# A fitted model's guesses (not calculations)

Compound, Space group, Case, Theory, Enthalpy of solution from the pure element [eV]
Ru, P63/mmc, dilute Sc solute, ML-r²SCAN, -0.1
fcc Pt, -, Cu at infinite dilution, ML-r²SCAN, -0.4